Estimates, from a fitted model

# ML-estimated transverse sound velocity [km/s]; ML-estimated thermal conductivity [W/(m K)]; ML-estimated ΔH_f [eV per atom]; ML-estimated atomic volume Ω [Å³]; ML-estimated volume modulus [gigapascals]
AsRuBe: 3.47, 16.1, -0.38, 12.55, 164
BaK₁₂Be₃AgP₇: 2.19, 1.10, -0.54, 29.5, 21.9
Y₂Fe₁₀Ge₃Mo₆: 3.13, 5.9, -0.22, 14.20, 172
Li₀.₇₅Cs₀.₂₅O₁.₈₇: 2.24, 1.46, -1.0, 13.46, 26.3
Zn0.61Sr1.39IrO4: 2.33, 2.12, -2.0, 12.62, 163
Eu₀.₈Ca₀.₂Co₁.₉₂As₂ (I4/mmm, No. 139): 2.45, 8.5, -0.69, 17.52, 55
Al2(FeGe)3: 3.43, 3.90, -0.22, 13.76, 130
Sr(HO)₂ (P3̄m1, No. 164): 2.53, 8.5, -2.0, 12.00, 31.4
SrCe3NbH2O9: 2.93, 1.52, -3.1, 13.34, 98
Sc₅SnSe₅: 2.90, 8.2, -1.7, 22.6, 64
LiSmO₂: 2.96, 2.80, -3.2, 12.99, 106
Tl₀.₉₂Ag₀.₀₈InTe₂: 1.39, 0.406, -0.39, 32.2, 21.2
Ca₀.₀₃₂Si₂Mg₀.₀₁Al₀.₉₆₈Na₀.₉₉O₆ (C2/c, No. 15): 5.1, 6.1, -3.2, 10.05, 138
RbSbS2O9: 2.28, 2.25, -1.7, 14.53, 24.4
VBi(SO₄)₂: 2.59, 1.66, -1.7, 12.97, 43.4
Ba0.92Ni4Sb7.7Sn4.3: 2.41, 14.6, -0.31, 23.6, 81
InSnTe3: 1.46, 0.56, -0.28, 32.9, 29.2
SrCo₀.₃Ni₁.₇As₂: 2.28, 13.8, -0.68, 18.41, 64
Ca₃Cr₂(IrO₄)₃: 3.06, 4.39, -2.1, 11.28, 154
CrSnTe₃: 1.60, 1.20, -0.31, 28.8, 33.2
Li3In6AsSe9: 1.85, 1.87, -0.8, 26.3, 34.1
CaMg(GeSe3)2: 1.98, 1.09, -0.9, 25.5, 36.9
InCuPd₂: 2.28, 90, -0.46, 15.07, 150
Mo₃S: 2.99, 9.9, -0.27, 14.97, 224
DyW₆Se₈: 1.97, 1.54, -0.65, 20.4, 82
LiRb₂H₃: 2.13, 2.00, -0.32, 21.2, 12.3
Mo₀.₉Zr₀.₁: 3.19, 75, -0.05, 16.09, 237
Mn₅Si₀.₅As₀.₅B₂: 3.94, 8.4, -0.37, 10.51, 155
Ba₀.₉₂Ni₄Sb₈.₄Sn₃.₆: 2.39, 13.9, -0.32, 23.5, 78
LuV2AgH8: 2.68, 6.5, -0.24, 8.47, 76
MgCdGe₂As₄ (I4̄, No. 82): 2.40, 4.04, -0.23, 24.6, 66
In₄GeSb₂Te: 1.92, 2.66, -0.17, 32.6, 46.9